# Predictions of a model fitted to DFT for possibly hypothetical materials (not simulated directly)

When the interface of β-Al0.25In0.25Ga1.5O3 with β-Ga0.5Al1.5O3, strained to β-Ga2O3 (010) is calculated with an ML model of a dielectric-dependent hybrid + spin-orbit coupling (remark: this method failed a lab check), the band offset CBM(β-Al1.5Ga0.5O3) − CBM(β-Al0.25In0.25Ga1.5O3) is 1.5 eV. We ran an ML model of a dielectric-dependent hybrid + spin-orbit coupling on the interface of LaIn0.75Al0.25O3 with YInO3, strained to BaZr0.5Ti0.5O3 (001) (remark: this method failed a lab check) and found that its band offset CBM(YInO3) − CBM(LaAl0.25In0.75O3) is -0.6 eV. When the interface of β-Ga1.25Al0.75O3 with β-AlGa0.5In0.5O3, strained to β-In2O3 (001) is calculated with an ML model of a dielectric-dependent hybrid + spin-orbit coupling (remark: this method failed a lab check), the band offset CBM(β-AlIn0.5Ga0.5O3) − CBM(β-Al0.75Ga1.25O3) is -0.2 eV. When BiScO3/YGaO3 on LaGa0.5Y0.5O3(001) is calculated with an ML model of a dielectric-dependent hybrid + spin-orbit coupling (remark: this method failed a lab check), the band offset CBM(YGaO3) − CBM(BiScO3) is 1.2 eV. When the interface of KTaO3 with Sr0.5Pb0.5Hf0.5Ti0.5O3, strained to CaSnO3 (001) is calculated with an ML model of a dielectric-dependent hybrid + spin-orbit coupling (remark: this method failed a lab check), the band offset CBM(Sr0.5Pb0.5Hf0.5Ti0.5O3) − CBM(KTaO3) is 0.7 eV. When β-Al0.5In0.5GaO3/β-AlIn0.25Ga0.75O3 on β-Al0.5In0.25Ga1.25O3(−201) is calculated with an ML model of a dielectric-dependent hybrid + spin-orbit coupling (remark: this method failed a lab check), the band offset CBM(β-AlIn0.25Ga0.75O3) − CBM(β-Al0.5In0.5GaO3) is 0.5 eV. We ran an ML model of a dielectric-dependent hybrid + spin-orbit coupling on KTaO3/LaAl0.5Y0.5O3 on AgNbO3(001) (remark: this method failed a lab check) and found that its band offset CBM(LaAl0.5Y0.5O3) − CBM(KTaO3) is 3.1 eV. When the interface of CaHfO3 with SrSnO3, strained to PrScO3 (001) is calculated with an ML model of a dielectric-dependent hybrid + spin-orbit coupling (remark: this method failed a lab check), the band offset CBM(SrSnO3) − CBM(CaHfO3) is -2.6 eV. We ran an ML model of a dielectric-dependent hybrid + spin-orbit coupling on β-Al0.5In0.5GaO3/β-Al1.25In0.5Ga0.25O3 on β-Al0.75Ga1.25O3(010) (remark: this method failed a lab check) and found that its band offset CBM(β-Al1.25In0.5Ga0.25O3) − CBM(β-Al0.5In0.5GaO3) is 0.5 eV. When the interface of β-In0.25Al0.75GaO3 with β-Ga1.25Al0.75O3, strained to β-Al1.5Ga0.5O3 (001) is calculated with an ML model of a dielectric-dependent hybrid + spin-orbit coupling (remark: this method failed a lab check), the band offset CBM(β-Al0.75Ga1.25O3) − CBM(β-Al0.75In0.25GaO3) is 0.3 eV. When the interface of β-Ga0.5Al1.5O3 with β-In0.5Al1.5O3, strained to β-Ga2O3 (−201) is calculated with an ML model of a dielectric-dependent hybrid + spin-orbit coupling (remark: this method failed a lab check), the band offset CBM(β-Al1.5In0.5O3) − CBM(β-Al1.5Ga0.5O3) is -0.2 eV. We ran an ML model of a dielectric-dependent hybrid + spin-orbit coupling on the interface of KNbO3 with CaZrO3, strained to SrTiO3 (001) (remark: this method failed a lab check) and found that its band offset CBM(CaZrO3) − CBM(KNbO3) is 3.0 eV.